- ZrReIn5 in P4/mmm: ML-r2SCAN Pugh ratio (K/G) 2.6
- Sc₁₆Ti₁₄SnRh₂₁ in R-3m, no. 166: ML-r2SCAN Pugh ratio (K/G) 2.7
- Fe₃SiGe₂Ir₃O₁₈ in P-31c, no. 163: ML-r²SCAN+U Pugh ratio (K/G) 2.0
- HfTi3Sb2As2 in P3m1: ML-r2SCAN Pugh ratio (K/G) 1.7
- Sc₂ZnCu₂ in I4/mmm, no. 139: ML-r2SCAN Pugh ratio (K/G) 2.3
- V₆AuAl₅ in Immm, no. 71: ML-r2SCAN Pugh ratio (K/G) 1.5
- TiHfCr in Imma, no. 74: ML-r2SCAN Pugh ratio (K/G) 2.5
- Co₄Ni₃ in P6₃/m, no. 176: ML-r²SCAN+rVV10 Pugh ratio (K/G) 2.2
- Mg18Al3SnRh6 in P-6m2: ML-r2SCAN Pugh ratio (K/G) 2.2
- AlGe₂Pt₁₂O₅ in C2/m, no. 12: ML-r2SCAN Pugh ratio (K/G) 3.8
- LiAlTeSe in Pna21: ML-r²SCAN+rVV10 Pugh ratio (K/G) 2.1
- LaMgZn₂Ag₇ in P6₃mc, no. 186: ML-r2SCAN Pugh ratio (K/G) 3.8
- Ba₂ZnAsB in P2₁/m, no. 11: ML-r²SCAN+rVV10 Pugh ratio (K/G) 2.2
- Mo₃Te₂Se₂S₂ in P3m1, no. 156: ML-r²SCAN+rVV10 Pugh ratio (K/G) 1.5
- Cs₄Cd₃GeCl₁₂ in P2₁/c, no. 14: ML-r²SCAN+rVV10 Pugh ratio (K/G) 2.2
- V2CS2 in R-3m: ML-r²SCAN+rVV10 Pugh ratio (K/G) 1.6
- S₁₂H₁₃O₉Rb in P-1, no. 2: ML-r²SCAN+rVV10 Pugh ratio (K/G) 2.5
- LaYLu₂Hf₂Si₂Ge₂ in Pm, no. 6: ML-r2SCAN Pugh ratio (K/G) 1.5
- AlZn₄Ga₁₀Ag in P-62m, no. 189: ML-r2SCAN Pugh ratio (K/G) 5.1
- PrHfAl₈GaRh in P3m1, no. 156: ML-r2SCAN Pugh ratio (K/G) 1.7
- CoCu₃B₈Mo₄ in R32, no. 155: ML-r2SCAN Pugh ratio (K/G) 1.8
- In₂SbH₆ in Fm-3m, no. 225: ML-r²SCAN+rVV10 Pugh ratio (K/G) 3.0
- Hf₃Sc₂Si₃Ge in R3m, no. 160: ML-r2SCAN Pugh ratio (K/G) 1.5
- SrTi3Au5 in Pmma: ML-r2SCAN Pugh ratio (K/G) 2.9
- Y₄Ga₃Ir in Pmm2, no. 25: ML-r2SCAN Pugh ratio (K/G) 2.2
- Mg₆MnSn₂ in P-62m, no. 189: ML-r2SCAN Pugh ratio (K/G) 1.9
- AgAl₂PTe₂ in I-4m2, no. 119: ML-r²SCAN+rVV10 Pugh ratio (K/G) 2.6
- Y₈Te in P-62m, no. 189: ML-r2SCAN Pugh ratio (K/G) 1.6
- TiPdBeCu in I-4m2, no. 119: ML-r2SCAN Pugh ratio (K/G) 3.0
- Sr₅Zn₄In in P4/mmm, no. 123: ML-r2SCAN Pugh ratio (K/G) 1.5
- Er₂Mo₂C₃ in C2/m, no. 12: ML-r2SCAN Pugh ratio (K/G) 1.7
- AgGa₃As₂Se₂ in P-4m2, no. 115: ML-r²SCAN+rVV10 Pugh ratio (K/G) 2.4